Machine-learning estimates, not calculations

- ferroelectric orthorhombic HfO2, complex of a W dopant on a Hf site and a W dopant on a Hf site: ML-predicted hybrid DFT (HSE06) (remark: shallow levels aren't counted) trap level E_t − E_v (+/2+) 3.34 eV